Estimated by a model fitted to DFT

| Compound | Space group | Case | Functional | Result |
|---|---|---|---|---|
| InGaZnO4 | P2/m | nearest-neighbor pair of a nitrogen atom at an interstitial site and a Ge_In substitution, an ordered alloy | ML-HSE06 | binding energy (positive if they attract) (Fermi level at the valence band's top) -0.74 eV |
| monoclinic HfO2 | - | 1NN complex of the C_i defect with the Ta-on-Hf substitution | ML-HSE06 | energy lowering upon pairing, Ta_Hf(+1) + C_i(0) → Ta_Hf–C_i(+1) 0.36 eV |
| α-quartz SiO2 | - | Cd_Si substitutional defect adjacent to Ge at a site normally held by Si | surrogate HSE06 | pair binding energy at total charge +1 0.21 eV |
| zinc-blende ZnS | - | substitutional Li on the Zn sublattice beside La on the Zn site | surrogate HSE06 | binding energy (positive if they attract) (La_Zn(+1) + Li_Zn(-1) → La_Zn–Li_Zn(0)) 0.5 eV |
| 2H-MoS2 | - | Be_Mo-Re_Mo complex | ML-estimated HSE06 | binding energy (positive if they attract) (Be_Mo(-1) + Re_Mo(+1) → Be_Mo–Re_Mo(0)) 0.54 eV |
| β-Ga2O3 | - | 1NN complex of one Mo atom in place of a host Ga atom with Te at a site normally held by O | ML-HSE06 | binding energy of the pair in charge state 0 0.3 eV |
| 3C-SiC | - | Ga_C-F_i complex | ML-HSE06 | pair binding energy (Ga_C(-1) + F_i(-1) → Ga_C–F_i(-2)) -0.11 eV |
| bixbyite In2O3 | - | K_i interstitial beside Ga in place of one In atom | surrogate HSE06 | fixed-charge binding energy (q = +1) 0.26 eV |
| wurtzite GaN | P63mc | nearest-neighbour pair of Lu at a site normally held by Ga and the N_Ga substitutional defect | ML-estimated HSE06 | Fermi-level-dependent binding energy at the conduction band's bottom 0.88 eV |
| BN | F-43m | nearest-neighbor pair of a Mo atom occupying a B site and substitutional In on the B sublattice | ML-estimated HSE06 | binding energy (positive if they attract) (Fermi level at the conduction band's bottom) 0.49 eV |
| wurtzite AlN | P63mc | one O atom in place of a host N atom with substitutional Mn on the Al site as its nearest neighbour | ML-HSE06 | neutral complex dissociation energy 4.12 eV |
| In0.5Ga0.5As, with In and Ga in alternate (001) planes (the real alloy is mostly random) | - | Li_In-Si_In complex | surrogate HSE06 | binding energy associated with Li_In(-2) + Si_In(+1) → Li_In–Si_In(-1) 0.56 eV |